Estimated by a model fitted to DFT

With surrogate r2SCAN+rVV10, we obtain for rhombohedral nickel subsulfide (10-11) on a monoclinic AlWO4(20-1) substrate (remark: this method failed a lab check: work of separation) a work of separation per unit area of 0.6 J/m2.